Neural-network predictions for real and hypothetical materials

We ran ML-r2SCAN+rVV10 on Pnma Ir₂Si(001)/Fm-3m Pd(100) (remark: this method failed a lab check) and found that its work of separation is 4.3 J/m².

When Pmmn CuTe(001)/Pnma BeAl₂O₄(100) is calculated with ML-r2SCAN+rVV10 (remark: this method failed a lab check), the work of separation is 0.5 J/m².

When Pm-3m TmMg(100)/P6₃22 Ni₃N(0001) is calculated with ML-r2SCAN+rVV10 (remark: this method failed a lab check), the work of separation is 4.2 J/m².

When Pmc2₁ AlInN₂(110) [wurtzite (10-10)]/P-3m1 Sm₂O₂S(0001) is calculated with ML-r2SCAN+rVV10 (remark: this method failed a lab check), the work of separation is 1.8 J/m².

When Cmce Bi₂TeO₆(010)/P4₁32 Nb₃Al₂C(100) is calculated with ML-r2SCAN+rVV10 (remark: this method failed a lab check), the work of separation is 4.0 J/m².

We ran ML-r2SCAN+rVV10 on Fm-3m PtIn₂(111)/I-42m Zr₃GeO₈(001) (remark: this method failed a lab check) and found that its work of separation is 0.6 J/m².

When Im-3m Li(111)/P6₃/mmc WSe₂(0001) is calculated with ML-r2SCAN+rVV10 (remark: this method failed a lab check), the work of separation is 0.7 J/m².

We ran ML-r2SCAN+rVV10 on P2₁/c La₂SiO₅(100)/Fm-3m Ca(100) (remark: this method failed a lab check) and found that its work of separation is 1.2 J/m².

We ran ML-r2SCAN+rVV10 on Pnma CoB(001)/C2/m CoGe(001), lattice match 3 (remark: this method failed a lab check) and found that its work of separation is 4.2 J/m².

When Fm-3m ScAs(100)/Pnma SrSnO₃(010) is calculated with ML-r2SCAN+rVV10 (remark: this method failed a lab check), the work of separation is 2.0 J/m².

We ran ML-r2SCAN+rVV10 on Fm-3m Xe(111) on Pna21 ZnGeN2(010) (remark: this method failed a lab check) and found that its work of separation is 0.2 J/m².

We ran ML-r2SCAN+rVV10 on Fm-3m RbH(110)/P4₂/mnm TiO₂(110), lattice match 2 (remark: this method failed a lab check) and found that its work of separation is 0.9 J/m².